Machine-learning estimates, not calculations

* polar orthorhombic hafnium oxide (Pca2₁), molybdenum–strontium defect pair (MoHf–SrHf): ML-estimated HSE06 binding energy (isolated defects minus complex) for Mo_{Hf}× + Sr_{Hf}′′ → (Mo_{Hf}–Sr_{Hf})′′ 0.15 eV
* alpha-quartz silica, boron–zinc defect pair (BSi–ZnSi): ML-estimated HSE06 binding energy (isolated defects minus complex) for B_{Si}× + Zn_{Si}× → (B_{Si}–Zn_{Si})× 1.55 eV